Learned estimates of DFT results for possibly hypothetical materials.

Q: What does ML-DFT (r2SCAN) give for NbPd6Ga (space group P4/mmm)?
A: The resistivity times mean free path is 41 ×10⁻¹⁶ Ω m².

Task: estimate the ML-DFT (r2SCAN) result for BaCaPt2Al4 (space group P4/mbm).
Answer: width of hyperbolic range 0.00 eV

Task: estimate the ML-r2SCAN+rVV10 shifted to the HSE06 gap result for Rb2PdI2Cl2 (space group Pmm2).
Answer: refractive index at 589 nm 2.0

Task: estimate the ML-r2SCAN+rVV10 result for SiO2 (001) (P4_12_12) with a tetragonal ZnGa2Se4 (001) overlayer.
Answer: shortest distance across 1.8 Å